ML estimates for real and hypothetical materials (not simulated directly).

We ran ML-r²SCAN on Mn2 Ni8 Si1 [I4/mmm] and found that its Young's modulus (Y) is 234 GPa. When Ce2 Co15 In2 [R3̄m] is calculated with ML-r²SCAN, the Young's modulus (Y) is 126 GPa.